Predictions of a model fitted to DFT for real and hypothetical materials (not simulated directly).

| Compound | Theory | Unrelaxed work of separation W_sep [J m⁻²] |
|---|---|---|
| monolayer SnSe2 on Tl(0001) | ML-r2SCAN+rVV10 | 0.75 |
| HfTe2 contact to monolayer SnS | ML-r2SCAN+rVV10 | 0.30 |